Estimated by a model fitted to DFT

According to ML-predicted r2SCAN, migration of the Cr_Au–V_Au pair in Au has a migration barrier of 0.72 eV.
At the estimated r2SCAN level, diffusion of interstitial Mn in anatase TiO2 (4+ charge state) shows a migration barrier of 1.17 eV.
At the ML-predicted HSE06 level, a Li–Mn defect pair (Li_i–Mn_Al) in AlN shows a pairing energy (isolated defects minus complex) for EF at the CBM of 0.82 eV.
According to surrogate HSE06, C on O's site next to Ca on Y's site in cubic Y2O3 (Ia-3) (remark: shallow levels aren't counted) has a transition level (5+/3+) above Ev of 2.5 eV.
According to ML-estimated r2SCAN, diffusion of interstitial Ge in CdTe (2- charge state) has a migration barrier of 0.87 eV.
According to surrogate HSE06, a Ni–O defect pair (Ni_i–O_Ge) in Ge has a pairing energy (isolated defects minus complex) for neutral pair from neutral constituents of 0.84 eV.
At the ML-predicted HSE06 level, Si on Hf's site next to interstitial N in HfZrO4 (Pc) (an ordered alloy) shows a pairing energy (isolated defects minus complex) for EF at midgap of 1.06 eV.
According to ML-predicted HSE06, a Cl–Ti defect pair (Cl_i–Ti_In) in c-In2O3 has a pairing energy (isolated defects minus complex) for neutral pair from neutral constituents of -0.06 eV.
According to ML-predicted HSE06, a Si–F defect pair (Si_S–F_S) in molybdenite (MoS2) (No. 194) (remark: shallow levels aren't counted) has an acceptor level (0/−) above Ev of 0.61 eV.
According to estimated HSE06, a La–F defect pair (La_Hf–F_O) in monoclinic HfO2 has a pairing energy (isolated defects minus complex) for EF at the CBM of 0.54 eV.
At the surrogate HSE06 level, diffusion of interstitial Ru in InP (1+ charge state) shows a migration barrier of 0.96 eV.
According to estimated HSE06, Mg on Si's site next to interstitial Na in 4H-SiC (P63mc) has a pairing energy (isolated defects minus complex) for EF at the CBM of 1.38 eV.
At the ML-estimated HSE06 level, a Ge–Ca defect pair (Ge_C–Ca_C) in cubic diamond (C) (remark: shallow levels aren't counted) shows a double acceptor level (−/2−) above Ev of 4.8 eV.
According to ML-HSE06, Sb migration by the interstitial mechanism in WSe2 (P63/mmc) (bulk 2H, charge +1) has a migration barrier of 1.14 eV.
According to surrogate r2SCAN, diffusion of interstitial Nb in α-quartz GeO2 (3+ charge state) has a migration barrier of 1.2 eV.
At the ML-estimated HSE06 level, the complex formed by a Cu-on-B substitution and a Si-on-N substitution in h-boron nitride (remark: shallow levels aren't counted) shows a donor level (+/0) below Ec of 3.01 eV.
According to ML-HSE06, an O–Be defect pair (O_P–Be_Ga) in GaP has a pairing energy (isolated defects minus complex) for neutral pair from neutral constituents of 2.29 eV.
At the surrogate HSE06 level, Ba on Si's site next to Ga on Si's site in α-quartz SiO2 (P3221) shows a pairing energy (isolated defects minus complex) for (Ba_Si–Ga_Si)^{×} from Ba_Si^{×} + Ga_Si^{×} of 1.96 eV.
At the estimated HSE06 level, Al on Ga's site next to P on O's site in β-Ga2O3 (C2/m) (remark: shallow levels aren't counted) shows a transition level (5+/3+) above Ev of 1.42 eV.
According to ML-estimated HSE06, As on N's site next to Ge on Si's site in β-Si3N4 (P63/m) (remark: shallow levels aren't counted) has a double donor level (2+/+) above Ev of 0.59 eV.
According to ML-predicted HSE06, a Ni–C defect pair (Ni_Ce–C_O) in ceria (CeO2) has a pairing energy (isolated defects minus complex) for (C_O–Ni_Ce)^{×} from C_O^{••} + Ni_Ce′′ of 2.62 eV.
According to ML-r2SCAN, diffusion of interstitial W in rhombohedral YOF (6+ charge state) has a migration barrier of 2.68 eV.
According to ML-predicted HSE06, diffusion of interstitial Ta in tetragonal ZrO2 (5+ charge state) has a migration barrier of 2.61 eV.
At the estimated HSE06 level, a Sb–C defect pair (Sb_Ga–C_Ga) in GaAs (remark: shallow levels aren't counted) shows a transition level (3+/+) above Ev of 0.62 eV.